According to ML-r2SCAN+rVV10, triclinic Rb3Cu3Ag8Te2S6 (P-1) has an estimated Eg of 0.00 eV.
At the ML-r²SCAN level, Ca6Sc2Al3Ni3Pd20 (Fm-3m) shows a room-temperature resistivity of 20.0 micro-ohm cm.
At the ML-HSE06 level, Ga2CoIrO6 (P21/m) shows an enthalpy of formation of -1.46 eV per atom.
At the ML-r²SCAN level, amorphous Fe82Ba13P5 (remark: a learned potential made the glass) shows a formation energy of 0.11 eV per atom.
According to ML-r2SCAN+rVV10, Im-3m Mo(110) on I41/amd YPO4(100) (remark: this method failed a lab check) has a separation work of 1.15 J/m^2.
At the ML-r2SCAN with HSE06 band edges level, O vacancy in Li2WO4 (Fddd) (in the growth that favours it most) (remark: further charges may be stable) shows a defect formation energy with EF halfway between the VBM and CBM of 1.82 eV.
According to ML-r²SCAN, a-SiAlTiBaOx (Si:Al:Ti:Ba = 45:33:14:8) (remark: a learned potential made the glass) has a dielectric constant κ (static) of 7.15.
At the ML-r²SCAN level, orthorhombic Sc4InGaO (Cmcm) shows an estimated Eg of 0.00 eV.
According to ML-r²SCAN, a dilute Rh impurity in fcc Ag has a solution energy relative to the elemental solute of 0.75 eV.
At the ML model of a learned potential level, a-Si-Ta-O-N (cation ratio Si:Ta = 69:31, N/(N+O) = 0.23) shows a specific mass of 4.08 g/cm³.
According to ML-r2SCAN+rVV10, rhombohedral Ca2SSe (R-3m) has a mh of 0.79 m_0.
According to ML-r2SCAN+rVV10 with HSE06 band edges, triclinic Te3SeO8 (001) with a cubic Cu3TaS4 (110) overlayer has a valence band offset ΔEv (positive if lower in Te3SeO8) of 2.03 eV.
At the ML-r2SCAN with HSE06 band edges level, LaRh2 on Ge(111) (remark: this method failed a lab check) shows an Ec − EF at the interface of 0.52 eV.
According to ML-r²SCAN, tetragonal SrNi2CuAs (I4mm) has an estimated Eg of 0.00 eV.
According to ML-r2SCAN+rVV10, hexagonal NiSb (0001) grown on chalcopyrite CaGeN2 (100) (remark: this method failed a lab check) has a separation work of 2.76 J/m^2.
According to ML-r2SCAN+rVV10, orthorhombic K4ZrHg6Se10 (Ibam) (remark: without LO-TO splitting) has an ω_max(Γ) of 280 cm-1.